Nb3Sb on Ge(001) by ML-r2SCAN with HSE06 band edges (remark: this method failed a lab check) -> electron injection barrier 0.54 eV
ZnTe(001)–HfPd3 interface by ML-r2SCAN with HSE06 band edges (remark: this method failed a lab check) -> electron injection barrier 1.24 eV
SiGe(001)–Zr3Ga2 interface by ML-r2SCAN with HSE06 band edges (remark: this method failed a lab check) -> electron injection barrier 0.45 eV
RhSb on O-terminated diamond(001) by ML-r2SCAN with HSE06 band edges (remark: this method failed a lab check) -> electron injection barrier 2.88 eV
Si(111)–V2AlC interface, with segregated Ca by ML-r2SCAN with HSE06 band edges (remark: this method failed a lab check) -> electron injection barrier 0.30 eV
CdZnTe2(001)–TiNi interface by ML-r2SCAN with HSE06 band edges (remark: this method failed a lab check) -> electron injection barrier 0.65 eV
ZrIr3 on Si(001), with segregated In by ML-r2SCAN with HSE06 band edges (remark: this method failed a lab check) -> electron injection barrier 0.51 eV
Si(110)–W5Si3 interface, with segregated Bi by ML-r2SCAN with HSE06 band edges (remark: this method failed a lab check) -> electron injection barrier 0.41 eV
AlGaN2(10-10)–V2C interface by ML-r2SCAN with HSE06 band edges (remark: this method failed a lab check) -> electron injection barrier 1.50 eV
Au2Bi on F-terminated diamond(001) by ML-r2SCAN with HSE06 band edges (remark: this method failed a lab check) -> electron injection barrier 1.37 eV
Zr5Ge3 on In2AsP(110) by ML-r2SCAN with HSE06 band edges (remark: this method failed a lab check) -> electron injection barrier -0.09 eV
SiGe(110)–Zr6FeAl2 interface by ML-r2SCAN with HSE06 band edges (remark: this method failed a lab check) -> electron injection barrier 0.54 eV
AlN(000-1)–MoIr3 interface by ML-r2SCAN with HSE06 band edges (remark: this method failed a lab check) -> electron injection barrier 2.62 eV
GaN(000-1)–Er2Pt interface by ML-r2SCAN with HSE06 band edges (remark: this method failed a lab check; 4f levels left out) -> electron injection barrier 0.43 eV
ZnTe(110)–HfSn interface by ML-r2SCAN with HSE06 band edges (remark: this method failed a lab check) -> electron injection barrier 1.00 eV
PtTe on AlN(0001) by ML-r2SCAN with HSE06 band edges (remark: this method failed a lab check) -> electron injection barrier 2.22 eV
Ge(110)–LaIr2 interface by ML-r2SCAN with HSE06 band edges (remark: this method failed a lab check) -> electron injection barrier 0.56 eV
Ti2Ga3 on ZnO(0001) by ML-r2SCAN with HSE06 band edges (remark: this method failed a lab check) -> electron injection barrier -0.88 eV
NiP on BeTe(001) by ML-r2SCAN with HSE06 band edges (remark: this method failed a lab check) -> electron injection barrier 1.86 eV
GaN(10-10)–TaCr2 interface by ML-r2SCAN with HSE06 band edges (remark: this method failed a lab check) -> electron injection barrier 0.71 eV
Ga2AsSb(110)–ScAs interface by ML-r2SCAN with HSE06 band edges (remark: this method failed a lab check) -> electron injection barrier 0.19 eV
α-Ga2O3(0001)–NbNi3 interface by ML-r2SCAN with HSE06 band edges (remark: this method failed a lab check) -> electron injection barrier 0.72 eV
Ta5B6 on InGaP2(001) by ML-r2SCAN with HSE06 band edges (remark: this method failed a lab check) -> electron injection barrier 0.86 eV
RhO2 on 6H-SiC(000-1) by ML-r2SCAN with HSE06 band edges (remark: this method failed a lab check) -> electron injection barrier 1.98 eV
AlN(10-10)–ZrNi2Ga interface by ML-r2SCAN with HSE06 band edges (remark: this method failed a lab check) -> electron injection barrier 2.62 eV
GaN(0001)–Y2In interface by ML-r2SCAN with HSE06 band edges (remark: this method failed a lab check) -> electron injection barrier 0.88 eV
Si(111)–ZrPd3 interface by ML-r2SCAN with HSE06 band edges (remark: this method failed a lab check) -> electron injection barrier 0.58 eV
Si(111)–TaNi2 interface by ML-r2SCAN with HSE06 band edges (remark: this method failed a lab check) -> electron injection barrier 0.54 eV
LaCu2 on Ge(110) by ML-r2SCAN with HSE06 band edges (remark: this method failed a lab check) -> electron injection barrier 0.57 eV
AlGaSb2(001)–Ni3Sb interface by ML-r2SCAN with HSE06 band edges (remark: this method failed a lab check) -> electron injection barrier 0.49 eV
β-Ga2O3(-201)–TiAl3 interface by ML-r2SCAN with HSE06 band edges (remark: this method failed a lab check) -> electron injection barrier -0.35 eV
Si(110)–RhTe interface, with segregated Pt by ML-r2SCAN with HSE06 band edges (remark: this method failed a lab check) -> electron injection barrier 0.63 eV